trigonal Co6H (#162) by ML-r²SCAN -> unscreened plasma frequency 5.7 eV
R-3m RbNdSe2(0001) on F-43m TiNiSn(110) by ML-r2SCAN+rVV10 (remark: this method failed a lab check) -> separation work 0.3 J/m²
amorphous SiO2/HfO2 interface modified by an oxide layer of 50 at.% Eu and 50 at.% La on a cation basis by ML-r²SCAN (remark: a learned potential made the glass; this method failed a lab check; the HfO2 is largely crystalline) -> threshold voltage shift -0.55 V
monoclinic ZnAs2, Zn-site vacancy by ML-r2SCAN with HSE06 band edges (remark: further charges may be stable) -> trap level E_t − E_v (0/-1) 0.1 eV
orthorhombic PbBiNi2O6 (#42) by ML-r2SCAN+U -> predicted band-gap energy 0.0 eV
monoclinic Sr16Nb2V6O31 (#8) by ML-r2SCAN+U -> effective mass (holes) 7 mₑ
crystalline Zr3WN4 on an a-HfO2 substrate by ML-r²SCAN (remark: a learned potential made the glass; this method failed a lab check) -> effective work function 3.9 eV
Al3Sc(111) coating on HfO2(101) (tetragonal zirconia structure) by ML-r2SCAN+rVV10 with HSE06 band edges -> Φ_Bn 1.9 eV
a-Hf0.6Ta0.27Pb0.08Si0.05O2.055 by ML-r2SCAN+rVV10 (remark: a learned potential made the glass) -> density 8.5 g/cm³
Fm-3m K2PdCl6(100) contacted by Cmcm ZrSi2(010) by ML-r2SCAN+rVV10 with HSE06 band edges (remark: this method failed a lab check) -> Φ_Bn 0.6 eV
Ge–Si0.5Ge0.4375Sn0.0625 heterointerface, strained to In0.5Al0.5As (001) by ML-HSE06 + spin-orbit coupling (remark: this method failed a lab check) -> CBM of Si0.5Ge0.4375Sn0.0625 relative to Ge -0.1 eV
PbSnO3–LaScO3 heterointerface, strained to NdScO3 (001) by an ML model of a dielectric-dependent hybrid + spin-orbit coupling (remark: this method failed a lab check) -> CBM of LaScO3 relative to PbSnO3 2.6 eV
Nd2MgHfO6 (P1) by ML-r²SCAN -> direction-averaged phonon thermal conductivity of the isotopically pure crystal at room temperature from the Boltzmann transport equation with r2SCAN 4 W/(m·K)
cubic In3GaP4 (#215) by ML-r²SCAN -> formation energy per atom -0.4 eV atom⁻¹
triclinic LiLuHf4Zr15O39 (#1), at a temperature of 300 K by ML-r2SCAN+U -> phonon thermal conductivity of the isotopically pure crystal 4 W/(m·K)
triclinic Cu7InFe8S32 (#2) by ML-r2SCAN+U -> predicted band-gap energy 0.0 eV